# A fitted model's guesses for known or invented materials

According to ML-DFT (r2SCAN), La2IrSeC (P4/mmm) has a volume of 23 Å³/atom.
According to ML-DFT (r2SCAN), Y2TiBi2 (Cmc2_1) has a volume of 28 Å³/atom.